Estimates for ideal, clean interfaces

Na(110) on MoB2(01−12) (rhombohedral MoB2 structure); ML-estimated r²SCAN+rVV10 (remark: this method has passed no lab check, and failed one on pairs that react); work of separation 1.63 J/m2
K2Se3(010) covered by YN(100); ML-estimated r²SCAN+rVV10; work of separation 0.7 J/m2
Gd2BiO2(101) covered by CoGe(001); ML-estimated r²SCAN+rVV10; work of separation 2.03 J/m2
P6/mmm LaZn5(0001) on Fm-3m Ni(100); ML-estimated r²SCAN+rVV10; work of separation 3.78 J/m2
CoSi(111) covered by NdSb(100); ML-estimated r²SCAN+rVV10; work of separation 2.37 J/m2
V3Ge(100) covered by Mo5Ge3(100); ML-estimated r²SCAN+rVV10; work of separation 3.61 J/m2
CuSbS2(001) covered by Ti2GaN(0001); ML-estimated r²SCAN+rVV10 (remark: this method failed a lab check: work of separation); work of separation 3.72 J/m2
CsPbF3(100) covered by Mn2Au(001); ML-estimated r²SCAN+rVV10 (remark: this method failed a lab check: work of separation); work of separation 1.08 J/m2
Zn2PN3(100) covered by Fe(100); ML-estimated r²SCAN+rVV10 (remark: this method failed a lab check: work of separation); work of separation 1.65 J/m2
4H SiC(0001)B covered by GaS(0001); ML-estimated r²SCAN+rVV10; work of separation 0.58 J/m2
Cu(110) covered by Ni2Si(101); ML-estimated r²SCAN+rVV10; work of separation 3.39 J/m2
Fm-3m PtIn2(110) on R-3m RbPrSe2(10-14); ML-estimated r²SCAN+rVV10 (remark: this method failed a lab check: work of separation); work of separation 0.72 J/m2